Approximate values from a learned model for possibly hypothetical materials (not calculations).

With ML-r2SCAN with hybrid band edges, we obtain for the a-Ca0.6Ta0.4O1.6/germanium insulator-semiconductor interface (remark: a learned potential made the glass; this method failed a lab check) an electron barrier height of 2.61 eV.
With ML-r2SCAN+rVV10, we obtain for NaLiCeSe3 (P21/m) a hole effective mass of 2.77 m_0.